Ga8 Ir10 Pt3 Sb6 Sc5 (space group #156) was studied in ML-r2SCAN, where its bulk over shear modulus equals 2.55.